Estimates for ideal, clean interfaces

Calculations on P-62m CaAgAs(10-10) with a Fm-3m DyH<sub>2</sub>(111) overlayer with ML-estimated r2SCAN+rVV10 (remark: this method failed a lab check: work of separation) yield a work of separation of 1.47 J/m².

With ML-estimated r2SCAN+rVV10, we obtain for Fm-3m Cs<sub>2</sub>GeF<sub>6</sub>(110) with a Fd-3m PrMg<sub>2</sub>(110) overlayer (remark: this method failed a lab check: work of separation) a work of separation of 1.11 J/m².

With ML-estimated r2SCAN+rVV10, we obtain for R-3m Ge<sub>4</sub>As<sub>2</sub>Te<sub>7</sub>(0001) with a Fm-3m Pt(110) overlayer (remark: this method failed a lab check: work of separation) a work of separation of 2.17 J/m².

With ML-estimated r2SCAN+rVV10, we obtain for R-3m NaErS<sub>2</sub>(10-14) with a Pnma SrNbO<sub>3</sub>(101) overlayer (remark: this method failed a lab check: work of separation) a work of separation of 1.85 J/m².

With ML-estimated r2SCAN+rVV10, we obtain for R-3 CrI<sub>3</sub>(0001) with a P6<sub>3</sub>mc InN(10-10) overlayer a work of separation of 0.41 J/m².

With ML-estimated r2SCAN+rVV10, we obtain for R-3 MnTiO<sub>3</sub>(10-14) with a Fd-3m ZrMo<sub>2</sub>(110) overlayer (remark: this method failed a lab check: work of separation) a work of separation of 2.94 J/m².

With ML-estimated r2SCAN+rVV10, we obtain for P6<sub>3</sub>/mmc Lu(0001) with a P6<sub>3</sub>/mmc Ru<sub>2</sub>B<sub>3</sub>(10-12) overlayer a work of separation of 4.32 J/m².

With ML-estimated r2SCAN+rVV10, we obtain for P6/mmm La<sub>10</sub>Si<sub>8</sub>O<sub>3</sub>(10-10) with a P4<sub>2</sub>/mnm Ti<sub>2</sub>N(111) overlayer a work of separation of 2.76 J/m².

With ML-estimated r2SCAN+rVV10, we obtain for Fm-3m Al(110) with an I4<sub>1</sub>/amd Mo<sub>2</sub>N(100) overlayer a work of separation of 2.35 J/m².

Calculations on F-43m AlP(111)B with a Pm-3m Cu<sub>3</sub>Au(111) overlayer with ML-estimated r2SCAN+rVV10 (remark: this method failed a lab check: work of separation) yield a work of separation of 1.74 J/m².

With ML-estimated r2SCAN+rVV10, we obtain for P-31m Ta<sub>2</sub>N(0001) with a Fm-3m Ni(111) overlayer a work of separation of 5.55 J/m².

With ML-estimated r2SCAN+rVV10, we obtain for P6<sub>3</sub>/mmc NiSb(0001) with a Pbcn Mo<sub>2</sub>C(010) overlayer a work of separation of 4.24 J/m².

With ML-estimated r2SCAN+rVV10, we obtain for Fm-3m Pb(100) on Im-3 IrP3(100) (remark: this method failed a lab check: work of separation) a work of separation of 1.01 J/m².

With ML-estimated r2SCAN+rVV10, we obtain for Fm-3m NbN(100) with a P4/nmm ZrS(001) overlayer a work of separation of 1 J/m².

With ML-estimated r2SCAN+rVV10, we obtain for Fm-3m RbH(100) with a Fddd TiSi<sub>2</sub>(010) overlayer (remark: this method failed a lab check: work of separation) a work of separation of 0.93 J/m².

With ML-estimated r2SCAN+rVV10, we obtain for Ba(110) bonded to B-type pentoxide-type Nb<sub>2</sub>O<sub>5</sub>(111) (remark: this method failed a lab check: a work of adhesion's change between two substrates) a work of separation of 1.93 J/m².

Calculations on P6/mmm LaGa<sub>2</sub>(10-11) with a C2/m TiO(20-1) overlayer with ML-estimated r2SCAN+rVV10 yield a work of separation of 1.51 J/m².

Calculations on P2<sub>1</sub>/c MoO<sub>2</sub>(010) with an I4/mcm Ta<sub>5</sub>Si<sub>3</sub>(101) overlayer with ML-estimated r2SCAN+rVV10 yield a work of separation of 2.66 J/m².

Calculations on Pm-3m CuAu<sub>3</sub>(111) with a P6<sub>3</sub>/mmc Co(0001) overlayer with ML-estimated r2SCAN+rVV10 yield a work of separation of 3.15 J/m².

With ML-estimated r2SCAN+rVV10, we obtain for I4<sub>1</sub>/amd Mo<sub>2</sub>N(001) with a P4/nmm InBi(001) overlayer a work of separation of 1.64 J/m².

Calculations on Pm-3m TiIr<sub>3</sub>(111) with a P6<sub>3</sub>/mmc Ti<sub>3</sub>AlC<sub>2</sub>(0001) overlayer with ML-estimated r2SCAN+rVV10 yield a work of separation of 5.52 J/m².

With ML-estimated r2SCAN+rVV10, we obtain for I4/mmm TiAl<sub>3</sub>(112) with a P6<sub>3</sub>/mmc Mo<sub>2</sub>GaC(0001) overlayer a work of separation of 4.48 J/m².

Calculations on Pm-3m Sc3InN(100) on P6/mmm ScB2(11-20) with ML-estimated r2SCAN+rVV10 yield a work of separation of 2.9 J/m².

With ML-estimated r2SCAN+rVV10, we obtain for P63/mmc WS2(0001) on R-3m RbHoSe2(0001) a work of separation of 0.23 J/m².